compound & space group & functional & predicted band gap [eV] \\
\hline
Ir$_3$Co$_8$In$_7$Ta$_6$Li$_2$ & I4$_1$/amd, tetragonal & ML-r²SCAN & 0.00 \\